Properties predicted by machine learning for possibly hypothetical materials:

Calculations on CrMnFrF₆ (Imma, #74) with ML-r2SCAN+U yield a hole mass of 6.4 m_e.

With ML-r2SCAN+U, we obtain for AgFe4F14 (C222) a hole mass of 6.9 m_e.

Calculations on Mg4Si6O6N6Te (P-43m) with ML-r²SCAN yield a hole mass of 7.0 m_e.

Calculations on HfSn₄Ge₂PbO₁₅ (P2₁/m, #11) with ML-r²SCAN yield a hole mass of 2.95 m_e.

With ML-r²SCAN, we obtain for Y2CrSe2SO13 (P-1) a hole mass of 21.6 m_e.

Calculations on Cs₂GeO₆H₆ (R3̄, #148) with ML-r²SCAN yield a hole mass of 9.9 m_e.

Calculations on Rb₆Si₈GePd (I2₁3, #199) with ML-r²SCAN yield a hole mass of 1.84 m_e.

With ML-r²SCAN, we obtain for Y₂(HPO₃)₃·2H₂O (P1̄, #2) a hole mass of 11.2 m_e.

Calculations on Cs9AcY4U2Ag2Se18 (P-1) with ML-r2SCAN+rVV10 yield a hole mass of 5.5 m_e.

Calculations on Cs2I3Br3 (C2/c) with ML-r2SCAN+rVV10 yield a hole mass of 2.14 m_e.

Calculations on CaGeF₆ (P3̄1m, #162) with ML-r²SCAN yield a hole mass of 13.2 m_e.

With ML-r2SCAN+rVV10, we obtain for Ca2Br3I (C2/m) a hole mass of 1.69 m_e.

With ML-r2SCAN+rVV10, we obtain for FrICl4 (C2/c) a hole mass of 6.4 m_e.

With ML-r2SCAN+rVV10, we obtain for C₂₃H₃₂O₆ (P1, #1) a hole mass of 15.6 m_e.

Calculations on Au₃Nb₃SBr₇Cl₁₅ (P3m1, #156) with ML-r2SCAN+rVV10 yield a hole mass of 6.9 m_e.

With ML-r²SCAN, we obtain for V₂La₆TeS₂O₂₂ (C2/m, #12) a hole mass of 10.3 m_e.

With ML-r2SCAN+rVV10, we obtain for Ga₂BaSe₄ (Cccm, #66) a hole mass of 0.93 m_e.

With ML-r2SCAN+rVV10, we obtain for SrBa₂S₅ (P2₁/c, #14) a hole mass of 2.57 m_e.

Calculations on Sb5O6(AsO4) (P212121) with ML-r²SCAN yield a hole mass of 7.2 m_e.

With ML-r2SCAN+rVV10, we obtain for C₅H₂₂B₁₁NSn (P1̄, #2) a hole mass of 11.5 m_e.

Calculations on Ba₃P₂O₈ (R3̄, #148) with ML-r²SCAN yield a hole mass of 6.9 m_e.

With ML-r2SCAN+rVV10, we obtain for LaHP₂O₇·3H₂O (Aea2, #41) a hole mass of 6.7 m_e.

With ML-r2SCAN+rVV10, we obtain for InNaGeSe₄ (Pnma, #62) a hole mass of 1.11 m_e.

With ML-r²SCAN, we obtain for Zn16Ti7SiO32 (C2/m) a hole mass of 2.84 m_e.

Calculations on Cs16MgPo7H18 (P1) with ML-r2SCAN+rVV10 yield a hole mass of 4.7 m_e.

With ML-r2SCAN+rVV10, we obtain for Tl2Hg3S4 (Cc) a hole mass of 1.41 m_e.

Calculations on Mg15Hg5Se8S12 (P-3m1) with ML-r²SCAN yield a hole mass of 1.05 m_e.

With ML-r2SCAN+U+rVV10, we obtain for In₂CeCsCl₆ (R3, #146) a hole mass of 24.1 m_e.

With ML-r2SCAN+rVV10, we obtain for ScSrTlBr₆ (P3̄1c, #163) a hole mass of 0.76 m_e.

With ML-r²SCAN, we obtain for AlCa₂SbO₆ (C2/m, #12) a hole mass of 1.64 m_e.

With ML-r2SCAN+rVV10, we obtain for Sr₂Te₃Sb₄ (P4̄3m, #215) a hole mass of 0.65 m_e.

With ML-r2SCAN+rVV10, we obtain for NpIn₂I₅Br (I4mm, #107) a hole mass of 0.90 m_e.